# Approximate values from a learned model for materials that may not exist

Task: estimate the ML-r2SCAN+rVV10 and r2SCAN result for monoclinic Sr2ZnBiAs (P21/m).
Answer: sum of IR intensities 1135 km/mol

Q: What does ML-DFT-r2SCAN give for tetragonal Sc3Pd2In (P4/mmm)?
A: The stiffness coefficient c44 is 49.6 GPa.

Q: What does ML-DFT-r2SCAN give for SrCu3Ni4P4 (Pmmm)?
A: The total DOS at the Fermi energy is 0.499 per eV per atom.

Q: What does ML-DFT-r2SCAN give for monoclinic CaY4O7 (Cm)?
A: The thin-film piezo coefficient e31f (max.) is 1.11 C/m².

Q: What does ML-DFT-r2SCAN give for orthorhombic Cr2IrPt (Pmn21)?
A: The bulk resistivity times mean free path along the axis where the product is largest is 19.1 ×10⁻¹⁶ Ω m².

Task: estimate the ML-DFT-r2SCAN result for Zr4TiAu (P4/mmm).
Answer: stiffness coefficient c13 93 GPa

Q: What does ML-DFT-r2SCAN give for orthorhombic Y3Sc3Fe8Ni4Ge12 (Amm2)?
A: The vl is 5.45 km s⁻¹.

Task: estimate the ML-DFT-r2SCAN result for trigonal Sr9O2F14 (P-3).
Answer: effective longitudinal optical phonon frequency 46.9 meV

Q: What does ML-DFT-r2SCAN give for monoclinic Na2TaNbO6 (Cc) (T = 300 K)?
A: The median mean free path of heat-carrying phonons is 6.8 nm.

Q: What does ML-r2SCAN+rVV10 give for monoclinic K2Zn2Se2S (C2/m)?
A: The electron effective mass mn* (density of states) is 0.267 m_0.

Task: estimate the ML-r2SCAN+rVV10 shifted to the HSE06 gap result for tetragonal RbKCa2As2 (P4mm).
Answer: refractive index perpendicular to the c axis at 589 nm 2.69

Task: estimate the ML-r2SCAN with spin–orbit coupling result for monoclinic Li9H16BNS (Cc).
Answer: r2SCAN gap with SOC 3.26 eV